These calculated values have been blurred a little, so none is exact.

What does approximate r²SCAN+rVV10 with HSE06 band edges give for the electron barrier from the lower sheet into the upper of 1L-WTeSe/1L-Mo₀.₅W₀.₅Se₂? -0.4 eV.
We consider 1L-MoSe₂/1L-PtSe₂, for which the approximate r²SCAN+rVV10 with HSE06 band edges electron barrier from the lower sheet into the upper is about 0.1 eV.
The value we adopt for the approximate r²SCAN+rVV10 with HSE06 band edges electron barrier from the lower sheet into the upper of 1L-WSSe/1L-PtSTe is about 0.51 eV.
This section concerns 1L-Bi₂Te₂Se/1L-SnS, whose electron barrier from the lower sheet into the upper in approximate r²SCAN+rVV10 with HSE06 band edges is about -2.10 eV.
For 1L-MoTe₂/1L-ZrSe₃, the approximate r²SCAN+rVV10 with HSE06 band edges electron barrier from the lower sheet into the upper is about 1.16 eV.
For 1L-MoSSe/1L-WS₂, we find the approximate r²SCAN+rVV10 with HSE06 band edges electron barrier from the lower sheet into the upper to be about 0.26 eV.
For reference, the approximate r²SCAN+rVV10 with HSE06 band edges electron barrier from the lower sheet into the upper for WSi2N4 on SnSe2 (remark: unreliable, as it has next to no gap) is about 2.4 eV.
Method: approximate r²SCAN+rVV10 with HSE06 band edges; property: electron barrier from the lower sheet into the upper; structure: 1L-MoSi₂N₄/1L-MgAl₂Se₄; value: about -0.1 eV.
Question: For 1L-SnSe₂/1L-Mo₀.₅W₀.₅Te₂ (remark: unreliable, as it has next to no gap), what is the electron barrier from the lower sheet into the upper in approximate r²SCAN+rVV10 with HSE06 band edges? Answer: -1.33 eV.
Our approximate r²SCAN+rVV10 with HSE06 band edges estimate of the electron barrier from the lower sheet into the upper for 1L-PtSSe/1L-MoSe₂ is about -0.36 eV.
